Estimates for ideal, clean interfaces

crystal	method	remark	result
rhombohedral BiI3(01-12) covered by hexagonal LaCu2(10-10)	ML-estimated r2SCAN+rVV10	this method failed a lab check: work of separation	interface separation energy 2.03 J m⁻²
tetragonal TeO2(100) covered by fcc Ni(110)	ML-estimated r2SCAN+rVV10	this method failed a lab check: work of separation	interface separation energy 1.67 J m⁻²
Fm-3m Co2MnSi(110) on P63/mmc Hf(10-11)	ML-estimated r2SCAN+rVV10	-	interface separation energy 4.27 J m⁻²
cubic KMgF3(110) covered by MAX-phase Ti2GaN(0001)	ML-estimated r2SCAN+rVV10	this method failed a lab check: work of separation	interface separation energy 1 J m⁻²
hexagonal WSe2(0001) covered by antifluorite Na2Te(111)	ML-estimated r2SCAN+rVV10	-	interface separation energy 0.27 J m⁻²
trigonal La2O2S(01-11) covered by tetragonal YSi2(101)	ML-estimated r2SCAN+rVV10	this method failed a lab check: work of separation	interface separation energy 1.27 J m⁻²
cubic ScSb(100) covered by TiSi2(001) (Fddd)	ML-estimated r2SCAN+rVV10	-	interface separation energy 1.72 J m⁻²
Ga(010)/YAlO3(010) (orthorhombic perovskite structure)	ML-estimated r2SCAN+rVV10	this method failed a lab check: a work of adhesion's change between two substrates	work of interfacial separation per unit area 1.84 J m⁻²
P6/mmm ZrB2(10-11) on P63/mmc Ti2GaN(0001)	ML-estimated r2SCAN+rVV10	-	interface separation energy 4.23 J m⁻²
monoclinic HgCdO2(100) covered by orthorhombic KO(010)	ML-estimated r2SCAN+rVV10	-	interface separation energy 0.75 J m⁻²
rhombohedral BaTiO3(11-20) covered by cubic AlAs(110)	ML-estimated r2SCAN+rVV10	-	interface separation energy 1.66 J m⁻²
palmierite-type Ba3P2O8(0001) covered by cubic ZrMo2(111)	ML-estimated r2SCAN+rVV10	this method failed a lab check: work of separation	interface separation energy 1.3 J m⁻²
tetragonal Nb4O5(101) covered by hexagonal NiSb(0001)	ML-estimated r2SCAN+rVV10	-	interface separation energy 2.62 J m⁻²
orthorhombic OsP2(101) covered by monoclinic BiSe2(100)	ML-estimated r2SCAN+rVV10	-	interface separation energy 1.54 J m⁻²
orthorhombic Ca2SiO4(100) covered by hexagonal Re(10-11)	ML-estimated r2SCAN+rVV10	this method failed a lab check: work of separation	interface separation energy 1.24 J m⁻²
cubic LaMg(100) covered by tetragonal Cr5B3(001)	ML-estimated r2SCAN+rVV10	-	interface separation energy 3.45 J m⁻²